TlCd2AuS4 (I4/m), (121) surface by ML-LDA -> valence band maximum below the vacuum level 5.49 eV
triclinic Nb6TcPCl2O17 (P1) by ML-r2SCAN, quasi-harmonic to first order -> r2SCAN-calculated average linear thermal expansivity at room temperature 3.6 10⁻⁶/K